Machine-learning estimates, not calculations

| compound | symmetry | system | method | remark | energy of the +1/0 transition above the valence band top [eV] |
|---|---|---|---|---|---|
| 4H-SiC | P63mc | complex of gallium in place of one carbon atom and a Ti_Si substitution | estimated HSE06 | shallow levels aren't counted | 0.71 |